{"compound": "MoNi₃O₆(112̄0)", "space_group": "R3̄", "system": "from the bulk band edges", "method": "ML-HSE06 hybrid DFT", "ionization potential (IP) [eV]": 7.13}
{"compound": "TiTaO4", "space_group": "I41md", "system": "(100) surface, from the bulk band edges", "method": "ML-HSE06 hybrid DFT", "ionization potential (IP) [eV]": 5.97}
{"compound": "KSbSe₂(010)", "space_group": "C2/c", "system": "from the bulk band edges", "method": "ML-r2SCAN meta-GGA", "ionization potential (IP) [eV]": 4.27}
{"compound": "Sr3BaS4", "space_group": "I4/mmm", "system": "(101) surface, from the bulk band edges", "method": "ML-HSE06 hybrid DFT", "ionization potential (IP) [eV]": 5.06}